Learned estimates of DFT results for possibly hypothetical materials (not simulated directly).

[ML-r2SCAN] ordered In₀.₇₅Ga₀.₂₅F₃ (R3̄c): ionic dielectric constant = 4.18
[ML-r2SCAN] Th₂HTe₃ (Ibam): cohesion energy = 4.77 eV atom⁻¹